## BiUO3 [Pnma]
ML-r2SCAN results
maximum magnetic moment on an individual atom: 1.61 μB